Estimated by a model fitted to DFT

Crystal & Functional & Remark & Work of separation W$_{sep}$ [J/m2] \\
\hline
hexagonal AlB$_2$(10$\bar{1}$1) on top of cubic TbHg(110) & ML-r²SCAN+rVV10 & - & 2.36 \\
cubic PdSb$_2$(111) on top of hexagonal CoSn(0001) & ML-r²SCAN+rVV10 & - & 2.75 \\
cubic Mo$_3$Si(100) on top of tetragonal SrWO$_4$(001) & ML-r²SCAN+rVV10 & this method failed a lab check: work of separation & 1.01 \\
Fm-3m YSe(100) on P63/mmc Zr(10-11) & ML-r²SCAN+rVV10 & - & 1.76 \\
R3c LiNbO3(11-20) on F-43m ZnS(110) & ML-r²SCAN+rVV10 & - & 0.81 \\
cubic HfRu(110) on top of cubic LiF(100) & ML-r²SCAN+rVV10 & this method failed a lab check: work of separation & 0.55 \\
Fm-3m Ca(111) on Fm-3m Ni(100) & ML-r²SCAN+rVV10 & - & 2.79 \\
Re(0001) on Li3PO4(010) (lithiophosphate structure) & ML-r²SCAN+rVV10 & this method failed a lab check: a work of adhesion's change between two substrates & 0.69 \\
rhombohedral Sb$_2$Te$_3$(0001) on top of cubic Ar(111) & ML-r²SCAN+rVV10 & - & 0.14 \\
P63/m Ti3Se4(10-10) on Pbam Pb3O4(100) & ML-r²SCAN+rVV10 & this method failed a lab check: work of separation & 2.97 \\
hexagonal Ru(10$\bar{1}$0) on top of trigonal CaSb$_2$O$_6$(11$\bar{2}$0) & ML-r²SCAN+rVV10 & this method failed a lab check: work of separation & 2.78 \\
cubic Sr$_3$SnO(110) on top of SiC(110) (F$\bar{4}$3m) & ML-r²SCAN+rVV10 & this method failed a lab check: work of separation & 1.52 \\